Properties predicted by machine learning (not simulated directly)

Task: estimate the ML-r2SCAN+U result for RaLa5Cr5TiO18 (P3).
Answer: VB1–VB2 splitting in the spin channel of the VBM 0.00 eV

Q: What does ML-r2SCAN+U give for potassium yttrium vanadium bromide (KYVBr6) (P-31c)?
A: The VB1–VB2 splitting in the spin channel of the VBM is 0.00 eV.